Surrogate-model predictions

formula	symmetry	system	theory	remark	result
monoclinic HfO2	P21/c	V_Hf-Cr_i pair	ML-predicted HSE06	shallow levels aren't counted	energy of the +3/+2 transition above the valence band top 0.41 eV
HfZrO4	Pc	substitutional scandium on the hafnium sublattice next to a nitrogen atom at an interstitial site, an ordered alloy	estimated HSE06	shallow levels aren't counted	transition level above valence band (+1/0) 2.23 eV
hexagonal La2O3	-	interstitial copper beside germanium replacing a lanthanum atom	ML-predicted HSE06	shallow levels aren't counted	0/-2 level relative to the VBM 4.23 eV
bixbyite In2O3	-	As_O-Li_In pair	ML-predicted HSE06	shallow levels aren't counted	transition level above valence band (+3/+1) 1.59 eV
periclase (MgO)	-	Ge on Mg's site next to Sc on Mg's site	estimated HSE06	shallow levels aren't counted	thermodynamic charge transition level (+1/-1) from the valence band 5.53 eV
CuAu-I ordered InGaAs2	P-4m2	complex of a vacancy left by a missing Ga atom and one Mg atom in place of a host Ga atom at nearest-neighbour separation, an ordered alloy	ML-predicted HSE06	shallow levels aren't counted	ε(0/-1) referenced to the valence band edge 0.07 eV
wurtzite GaN	-	S on N's site next to a vacancy of N	estimated HSE06	shallow levels aren't counted	+2/+1 thermodynamic level (from VBM) 2.43 eV
alpha-Al2O3	R-3c	nearest-neighbor pair of substitutional F on the O sublattice and Ca at an Al site	ML-HSE06	shallow levels aren't counted	0/-2 level, VBM-referenced 7.73 eV
4H-SiC	-	nearest-neighbor pair of O at a C site and Cd replacing a Si atom	surrogate HSE06	shallow levels aren't counted	E(+1/0) − E_VBM 0.27 eV
monoclinic Ga2O3	-	nearest-neighbor pair of a lithium atom at an interstitial site and interstitial cobalt	ML-estimated HSE06	shallow levels aren't counted	+3/+2 ionization level above the VBM 2.13 eV
zinc-blende GaAs	-	interstitial Mn next to interstitial N	surrogate HSE06	shallow levels aren't counted	(+1/0) level measured from the valence band maximum 0.53 eV
zinc-blende InP	-	substitutional Be on the In sublattice next to substitutional C on the P sublattice	ML-HSE06	shallow levels aren't counted	transition level above valence band (+1/-1) 0.26 eV